ML estimates:

With ML-r2SCAN+rVV10, we obtain for the (10-14) surface of Cs3Ce3PaSe8 (space group R-3m) an IP of 3.0 eV.
Calculations on Fe₂O₅Ti(221) surface (space group Cmc2₁) (from the bulk band edges) with ML-HSE06 yield an IP of 7.6 eV.
Calculations on As₇Co₁₂Tm₂ (space group P6̄) with ML-r2SCAN (remark: 4f levels left out) yield an estimated energy band gap of 0.0 eV.
Calculations on a film of PrSF(001) on LaCuO₂(011̄2) with ML-r2SCAN+rVV10 (remark: this method failed a lab check) yield a work of separation per unit area of 0.8 J m-2.
Calculations on a film of LaRh(010) on ScAlN₂(110) [wurtzite (10-10)], lattice match 2 with ML-r2SCAN+rVV10 (remark: this method failed a lab check) yield a work of separation per unit area of 1.7 J m-2.
Calculations on Bi(0001) on ZnGa₂O₄(001) (spinel type) with ML-r2SCAN+rVV10 (remark: this method failed a lab check) yield an interface separation energy of 0.5 J m-2.
With ML-r2SCAN with HSE06 band edges, we obtain for the rubidium self-interstitial (Rbᵢ) in GeO₁₂Rb₂Te₃ (space group R3̄m) (remark: further charges may be stable) a (0/+) thermodynamic transition level above the valence band edge of 2.7 eV.
Calculations on O₈STi₃ (space group I4̄m2) with ML-r2SCAN+U yield an estimated energy band gap of 2.1 eV.
With ML-r2SCAN, we obtain for CdNa₂O₄Zr (space group P2/m) an effective mass of electrons of 0.5 m0.
Calculations on the (001) surface of Rh3Ir2Pt (space group P4/mmm) with ML-r2SCAN yield an E_vac − E_F of 5.3 eV.
Calculations on ScPt on 4H-SiC(000-1) with ML-r2SCAN with HSE06 band edges (remark: this method failed a lab check) yield a φ_Bn of 1.7 eV.
Calculations on the (210) surface of Pd4In3Ga (space group P4/mmm) with ML-r2SCAN yield a surface energy σ of 1.1 J m-2.